Estimates, from a fitted model

For each compound: ML-estimated bandgap [eV]; ML-estimated thermal conductivity [W/mK]; ML-estimated Debye θ [K]
B2Te2S = 2.01 5.8 201
Al(InSe2)3 = 2.11 0.79 197
AsSO5 = 5.27 3.86 376
BaAg2SiSe4 = 1.79 0.469 178
Cu1.95K0.1Mn0.98Ge0.99Se4 = 1.56 1.57 230
Ge0.26TePb0.74 = 0.34 1.17 169
CdSe0.96Te0.04 = 1.68 4.34 181
Ag6PSe5Cl = 1.59 0.226 147
CeAgTe2 (P63/mmc, no. 194) = 1.12 0.97 172
Zn(BrO3)2 = 4.87 1.67 244
CeSe0.7As1.8Ge0.2 = 0.66 1.39 253
ZnSe0.96S0.04 = 2.66 8.5 276
PrYO3 = 5.32 2.38 442
Ca0.05Mg0.95SiO3 = 8.26 6.6 787
CsPb2Cl3.16Br1.84 = 4.11 0.341 127
Lu0.7Nd0.3VO4 = 3.59 6.3 398